Read every value below as a machine-learned estimate of what the stated method would give, not as a calculation or measurement. Some random noise has been added.

The pair binding energy (energy of the isolated neutral defects minus that of the neutral pair) for the Ag-on-Ga substitution immediately neighbouring one N atom in an interstitial position in Ga2O3 (C2/m), according to ML-HSE06, is 1.90 eV.
The ML-HSE06 functional places the defect binding energy (pair and separate parts all uncharged, positive means bound) for Ba substituting for W and the Cl_i defect on neighbouring sites in WS2 (P63/mmc) at 1.7 eV.
Within ML-HSE06, the neutral-pair binding energy (positive when the pair is more stable than its separate neutral parts) for one Bi atom in place of a host Mo atom immediately neighbouring an extra S atom between lattice sites in bulk 2H-MoS2 comes to about 0.00 eV.
When substitutional Co on the Ga site adjacent to substitutional Pd on the Ga site in GaN is treated with ML-HSE06, the pair binding strength (energy by which the neutral pair lies below its separate neutral constituents) is 1.48 eV.
Method: ML-r2SCAN+rVV10; property: work of separation (relaxed separated slabs minus the joined interface, per unit area, with the impurity on its preferred side); structure: a layer of TiAl(101) on a substrate of TaN-ended Ta2N(11-21) (ε-Fe2N structure) with 3.9e14 F atoms per square centimetre sandwiched between them (remark: this method has passed no lab check, and failed one on pairs that react); value: 1.9 J/m2.
Property: interfacial segregation energy; system: an interstitial F atom placed at the Zr3Au (relaxed from COD 1510331)-on-Si(110) interface (remark: an idealized interface); ML-r2SCAN value: -1.1 eV.
Next is the Sc interstitial and substitutional C on the Zn site side by side in ZnTe, where ML-HSE06 puts the neutral-pair binding energy (positive when the pair is more stable than its separate neutral parts) at 2.0 eV.
We consider Tl(0001) on α-cristobalite-type SiO2(001) with 1.2e15 H atoms per square centimetre trapped beneath the film (remark: not checked against measurements), for which the ML-r2SCAN interfacial work of separation is about 0.3 J/m².
